Estimates, from a fitted model

For each compound: ML-estimated band gap [eV]; ML-estimated thermal conductivity [W/(cm K)]; ML-estimated linear thermal expansion coefficient [10⁻⁶/K]; ML-estimated static dielectric constant ε(0); ML-estimated formation energy [eV/atom]
La2Ta3AgO11 = 3.79 0.014 7.8 40.0 -3.11
CaTeW$_{2}$O$_{9}$ = 3.81 0.014 10.8 18.5 -2.21
TiCu$_{3}$Se$_{3}$ = 0.68 0.012 13.4 13.6 -0.61
Tl9Se16Pt9 = 0.84 0.013 14.2 22.8 -0.37
In0.796Al0.199Sr0.003Eu0.002PO4 = 5.18 0.035 7.9 7.6 -2.48
NbHfN$_{3}$ = 1.58 0.068 6.5 53 -1.40
C$_{0.9}$Al$_{0.1}$H$_{4}$ = 7.85 0.044 32.7 3.30 -0.15
Sb$_{2}$GeO$_{5}$ = 3.72 0.023 11.1 13.7 -1.64
Al$_{8}$Sb$_{2}$Se$_{15}$ = 2.39 0.010 12.0 14.9 -0.88
GaCuSeO [I$\bar{4}$2d] = 1.66 0.027 10.1 11.9 -1.03
TaKMo0.16S1.84O7 = 3.21 0.020 20.5 13.6 -2.07
Hf3SiO8 = 6.11 0.046 5.6 16.4 -3.67
NiTi$_{2}$O$_{2}$N$_{2}$ = 1.43 0.054 8.7 23.2 -1.92
KGe$_{0.99}$Sn$_{0.01}$BiS$_{4}$ = 1.96 0.0075 21.2 20.9 -0.69
ScSiS$_{0.05}$Te$_{2.95}$ = 0.86 0.017 12.7 13.4 -0.80
PtZrCs$_{4}$Cl$_{12}$ = 2.61 0.0053 39.9 5.6 -1.87